ML-DFT (r2SCAN) gives amorphous SiO2/HfO2 with an oxide layer of Ta, at 10.9×10¹⁴ cations/cm² (remark: a learned potential made the glass; this method failed a lab check; the HfO2 is largely crystalline) a threshold-voltage change (ΔV$_{TH}$) of -0.220 V.

ML-DFT (r2SCAN) gives an amorphous SiO$_{2}$–HfO$_{2}$ dielectric stack incorporating a layer of P–Ce–O with cation fractions of 75% P and 25% Ce (remark: a learned potential made the glass; this method failed a lab check; the HfO2 is largely crystalline) a threshold-voltage change (ΔV$_{TH}$) of -0.635 V.

ML-DFT (r2SCAN) predicts that an amorphous SiO$_{2}$–HfO$_{2}$ dielectric stack incorporating a layer of Ce–Ac–O with cation fractions of 75% Ce and 25% Ac (remark: a learned potential made the glass; this method failed a lab check; the HfO2 is largely crystalline) has a threshold-voltage change (ΔV$_{TH}$) of -0.512 V.

ML-DFT (r2SCAN) predicts that an amorphous SiO$_{2}$–HfO$_{2}$ dielectric stack incorporating a layer of Na–Y–O with cation fractions of 75% Na and 25% Y (remark: a learned potential made the glass; this method failed a lab check; the HfO2 is largely crystalline) has a threshold-voltage change (ΔV$_{TH}$) of -1.359 V.

ML-DFT (r2SCAN) gives an amorphous SiO$_{2}$–HfO$_{2}$ dielectric stack incorporating a layer of Ti–Zr–O with cation fractions of 75% Ti and 25% Zr (remark: a learned potential made the glass; this method failed a lab check; the HfO2 is largely crystalline) a threshold-voltage change (ΔV$_{TH}$) of -0.066 V.

ML-DFT (r2SCAN) gives an amorphous SiO$_{2}$–HfO$_{2}$ dielectric stack incorporating a layer of Sr–In–O with cation fractions of 75% Sr and 25% In (remark: a learned potential made the glass; this method failed a lab check; the HfO2 is largely crystalline) a threshold-voltage change (ΔV$_{TH}$) of -0.985 V.

ML-DFT (r2SCAN) predicts that amorphous SiO2/HfO2 with an oxide layer of 50% Ta and 50% Sm, at 10.9×10¹⁴ cations/cm² (remark: a learned potential made the glass; this method failed a lab check; the HfO2 is largely crystalline) has a threshold-voltage change (ΔV$_{TH}$) of -0.245 V.

ML-DFT (r2SCAN) predicts that amorphous SiO2/HfO2 with an oxide layer of 50% Sc and 50% Y (remark: a learned potential made the glass; this method failed a lab check; the HfO2 is largely crystalline) has a threshold-voltage change (ΔV$_{TH}$) of -0.261 V.

ML-DFT (r2SCAN) gives an amorphous SiO$_{2}$–HfO$_{2}$ dielectric stack incorporating a layer of Be–Yb–O with cation fractions of 75% Be and 25% Yb (remark: a learned potential made the glass; this method failed a lab check; the HfO2 is largely crystalline) a threshold-voltage change (ΔV$_{TH}$) of -0.011 V.

ML-DFT (r2SCAN) predicts that an amorphous SiO$_{2}$–HfO$_{2}$ dielectric stack incorporating a layer of Ho–Mg–O with cation fractions of 75% Ho and 25% Mg (remark: a learned potential made the glass; this method failed a lab check; the HfO2 is largely crystalline) has a threshold-voltage change (ΔV$_{TH}$) of -0.348 V.

ML-DFT (r2SCAN) predicts that an amorphous SiO$_{2}$–HfO$_{2}$ dielectric stack incorporating a layer of Bi–B–O with cation fractions of 75% Bi and 25% B (remark: a learned potential made the glass; this method failed a lab check; the HfO2 is largely crystalline) has a threshold-voltage change (ΔV$_{TH}$) of -0.702 V.

ML-DFT (r2SCAN) predicts that an amorphous SiO$_{2}$–HfO$_{2}$ dielectric stack incorporating a layer of Ho–Al–O with cation fractions of 75% Ho and 25% Al (remark: a learned potential made the glass; this method failed a lab check; the HfO2 is largely crystalline) has a threshold-voltage change (ΔV$_{TH}$) of -0.263 V.

ML-DFT (r2SCAN) gives an amorphous SiO$_{2}$–HfO$_{2}$ dielectric stack incorporating a layer of Be–Sn–O with cation fractions of 75% Be and 25% Sn (remark: a learned potential made the glass; this method failed a lab check; the HfO2 is largely crystalline) a threshold-voltage change (ΔV$_{TH}$) of 0.064 V.

ML-DFT (r2SCAN) predicts that amorphous SiO2/HfO2 with an oxide layer of 75% Cs and 25% Mg (remark: a learned potential made the glass; this method failed a lab check; the HfO2 is largely crystalline) has a threshold-voltage change (ΔV$_{TH}$) of -1.871 V.

ML-DFT (r2SCAN) gives an amorphous SiO$_{2}$–HfO$_{2}$ dielectric stack incorporating a layer of Mg–Zr–O with cation fractions of 50% Mg and 50% Zr (remark: a learned potential made the glass; this method failed a lab check; the HfO2 is largely crystalline) a threshold-voltage change (ΔV$_{TH}$) of -0.186 V.

ML-DFT (r2SCAN) predicts that amorphous SiO2/HfO2 with an oxide layer of 50% Sc and 50% Yb (remark: a learned potential made the glass; this method failed a lab check; the HfO2 is largely crystalline) has a threshold-voltage change (ΔV$_{TH}$) of -0.179 V.

ML-DFT (r2SCAN) gives amorphous SiO2/HfO2 with an oxide layer of Ho, at 10.9×10¹⁴ cations/cm² (remark: a learned potential made the glass; this method failed a lab check; the HfO2 is largely crystalline) a threshold-voltage change (ΔV$_{TH}$) of -0.340 V.

ML-DFT (r2SCAN) predicts that an amorphous SiO$_{2}$–HfO$_{2}$ dielectric stack incorporating a layer of Lu–Nd–O with cation fractions of 75% Lu and 25% Nd (remark: a learned potential made the glass; this method failed a lab check; the HfO2 is largely crystalline) has a threshold-voltage change (ΔV$_{TH}$) of -0.326 V.

ML-DFT (r2SCAN) gives an amorphous SiO$_{2}$–HfO$_{2}$ dielectric stack incorporating a layer of Ac–Eu–O with cation fractions of 75% Ac and 25% Eu (remark: a learned potential made the glass; this method failed a lab check; the HfO2 is largely crystalline) a threshold-voltage change (ΔV$_{TH}$) of -0.587 V.

ML-DFT (r2SCAN) predicts that an amorphous SiO$_{2}$–HfO$_{2}$ dielectric stack incorporating a layer of Mg–In–O with cation fractions of 75% Mg and 25% In (remark: a learned potential made the glass; this method failed a lab check; the HfO2 is largely crystalline) has a threshold-voltage change (ΔV$_{TH}$) of -0.320 V.

ML-DFT (r2SCAN) predicts that an amorphous SiO$_{2}$/HfO$_{2}$ gate stack with 3.6×10¹⁴ cations/cm² in its 50% Lu–50% Yb oxide dipole layer (remark: a learned potential made the glass; this method failed a lab check; the HfO2 is largely crystalline) has a threshold-voltage change (ΔV$_{TH}$) of -0.262 V.

ML-DFT (r2SCAN) gives amorphous SiO2/HfO2 with an oxide layer of 50% Ac and 50% Hg (remark: a learned potential made the glass; this method failed a lab check; the HfO2 is largely crystalline) a threshold-voltage change (ΔV$_{TH}$) of -0.789 V.

ML-DFT (r2SCAN) gives an amorphous SiO$_{2}$–HfO$_{2}$ dielectric stack incorporating a layer of Be–Ho–O with cation fractions of 75% Be and 25% Ho (remark: a learned potential made the glass; this method failed a lab check; the HfO2 is largely crystalline) a threshold-voltage change (ΔV$_{TH}$) of -0.066 V.

ML-DFT (r2SCAN) predicts that an amorphous SiO$_{2}$–HfO$_{2}$ dielectric stack incorporating a layer of W–Th–O with cation fractions of 75% W and 25% Th (remark: a learned potential made the glass; this method failed a lab check; the HfO2 is largely crystalline) has a threshold-voltage change (ΔV$_{TH}$) of -0.235 V.